ML-r2SCAN gives ZrGe₂Sn₂ in P4/nmm, No. 129 a 400–700 nm absorption cross section per volume of a sphere in water in the small-particle limit of 9.1 μm²/μm³. ML-r2SCAN gives Ta4Cr3Sn in P4/mmm a 400–700 nm absorption cross section per volume of a sphere in water in the small-particle limit of 9.00 μm²/μm³.